Formula  Symmetry  Theory  C44 [GPa]
AlY3Se6  Cmc21, no. 36  ML-r²SCAN+rVV10  20.7
In6Sc5Ca  Cmmm, no. 65  ML-r²SCAN  59.0